ZnCo<sub>2</sub>Y<sub>2</sub>(0 1 1) slab [Immm]
functional: ML-r²SCAN
work function: 3.18 eV

Os2VSi2 [I4/mmm]
functional: ML-GGA-PBEsol
predicted E<sub>g</sub>: 0.00 eV